Compound & Theory & Remark & Energy of formation [eV per atom] \\
\hline
amorphous Sb86Si9Ta5 oxide & ML-r2SCAN+rVV10 & a learned potential made the glass & -1.62 \\
amorphous Ti48Zr40Al8Cu4 & ML-DFT-r2SCAN & a learned potential made the glass & 0.05 \\